Estimates for ideal, clean interfaces

estimated r2SCAN+rVV10 predicts that Fm-3m aluminum(110)/P6/mmm LaCu₂(0001) has a work of separation of 2.7 J/m².